Machine-learning estimates, not calculations

| formula | symmetry | system | functional | remark | result |
|---|---|---|---|---|---|
| alpha-SnO | P4/nmm | single Si atom replacing O immediately neighbouring substitutional Ba on the Sn site | ML-HSE06 | - | energy lowering upon pairing, Ba_Sn(0) + Si_O(0) + h⁺ → Ba_Sn–Si_O(+1) 0.55 eV |
| In0.5Ga0.5As, with In and Ga in alternate (001) planes (the real alloy is mostly random) | - | Cl_As-Sn_Ga complex | ML-predicted HSE06 | - | pair binding energy at total charge +2 -0.12 eV |
| HfO2 | - | W on interstitial sites [+4], monoclinic | ML-HSE06 | - | diffusion barrier 2.64 eV |
| cuprite (Cu2O) | - | Ga on Cu's site next to interstitial H | ML-predicted HSE06 | - | binding energy when E_F lies at mid-gap 0.69 eV |
| α-Al2O3 | - | Fe occupying one Al site immediately neighbouring a single N atom replacing O | estimated HSE06 | shallow levels aren't counted | +4/+3 transition level relative to the CBM (downward) 7.79 eV |
| crystalline InGaZnO4, with Ga and Zn ordered in rows | - | nearest-neighbour configuration of the Ca_Ga substitutional defect and substitutional N on the O site | ML-estimated HSE06 | shallow levels aren't counted | -1/-2 ionization level above the VBM 2.77 eV |
| rutile GeO2 | - | V_Ge-V_Ge pair | surrogate HSE06 | - | binding energy (positive if they attract) (Fermi level at mid-gap) 1.34 eV |
| rutile TiO2 | P42/mnm | N_O-Cl_i complex | ML-estimated HSE06 | shallow levels aren't counted | position of the +8/+6 level above the VBM 0.53 eV |
| cubic carborundum | F-43m | vacancy-assisted diffusion of substitutional vanadium on C sites, 3C, charge state +2 | ML-estimated r2SCAN | - | migration barrier 5.38 eV |
| Y2O3 | - | interstitially diffusing Mn carrying total charge +4, bixbyite | ML-predicted HSE06 | - | activation energy for migration 1.69 eV |
| SiO2 | P3221 | Se_O–V_O complex with charge 0, α-quartz | ML-HSE06 | - | rate-limiting migration barrier 5.21 eV |
| zinc-blende ZnTe | - | Sc on Zn's site next to a vacancy of Zn | ML-HSE06 | - | binding energy (positive if they attract) (Sc_Zn(+1) + v_Zn(-1) → Sc_Zn–v_Zn(0)) 0.52 eV |